Surrogate-model predictions for known or invented materials (not calculations):

We ran ML-r2SCAN on MgMnNiAs2 [I-4m2] and found that its E_f is -0.4 eV/atom.
When SrW₃₁ [Fm3̄m] is calculated with ML-r2SCAN, the E_f is 0.1 eV/atom.
We ran ML-r2SCAN on LiCuO₂ [C2/m] and found that its E_f is -1.2 eV/atom.
When NiRhTe₄ [P2/m] is calculated with ML-r2SCAN, the E_f is -0.3 eV/atom.
We ran ML-r2SCAN+U on BaCoF₅ [C2/m] and found that its E_f is -3.1 eV/atom.
We ran ML-r2SCAN on EuFeTeO₆ [P1̄] and found that its E_f is -1.9 eV/atom.
When Si₂Se₃S [I2₁2₁2₁] is calculated with ML-HSE06+D3, the E_f is -0.5 eV/atom.
We ran ML-r2SCAN on Ni3Mn3S8 [R-3m] and found that its E_f is -0.7 eV/atom.
We ran ML-r2SCAN+rVV10 on CuBe₄SbTe₃ [Cm] and found that its E_f is -0.2 eV/atom.
We ran ML-PBEsol on TiAs₂O₇ [P2₁/c] and found that its E_f is -1.8 eV/atom.
We ran ML-r2SCAN+rVV10 on C2H6Ag2N12 [P21] and found that its E_f is 0.2 eV/atom.
We ran ML-r2SCAN on TiV₂Co [Immm] and found that its E_f is -0.2 eV/atom.
We ran ML-r2SCAN on NbAl₄Zn₄Mo [I4mm] and found that its E_f is -0.2 eV/atom.
When Ta6Mn2ZnCuRu [P1] is calculated with ML-r2SCAN, the E_f is -0.1 eV/atom.
When Be7BO7N [P3m1] is calculated with ML-r2SCAN, the E_f is -2.7 eV/atom.
We ran ML-r2SCAN on Y₅Ca₄ [P1̄] and found that its E_f is 0.1 eV/atom.
When LiSiS₂ [P2/m] is calculated with ML-r2SCAN+rVV10, the E_f is -1.0 eV/atom.
When Mg₂ZrO₄ [P2/c] is calculated with ML-r2SCAN+U, the E_f is -3.3 eV/atom.
When Sr₃Li₂Fe₄AgRh₂F₂₇ [C2/c] is calculated with ML-r2SCAN+U, the E_f is -2.9 eV/atom.
When LaScBiTe [P3m1] is calculated with ML-r2SCAN, the E_f is -1.3 eV/atom.
When W2O3(PO4)2 [Pc] is calculated with ML-r2SCAN+U, the E_f is -2.3 eV/atom.
When Mg₂Sr₂Lu₃ [P1̄] is calculated with ML-r2SCAN, the E_f is 0.1 eV/atom.
When CaCuBi₂ [I2₁2₁2₁] is calculated with ML-r2SCAN+rVV10, the E_f is -0.4 eV/atom.
We ran ML-r2SCAN+rVV10 on C13H16O4 [P-1] and found that its E_f is -0.3 eV/atom.